Approximate values from a learned model for known or invented materials (not calculations):

When the Sn impurity in W at T = 600 K is calculated with ML-r²SCAN, the free energy of segregation to grain boundaries is -1.55 eV.
When the As impurity in Ti at T = 600 K is calculated with ML-r²SCAN, the free energy of segregation to grain boundaries is -0.46 eV.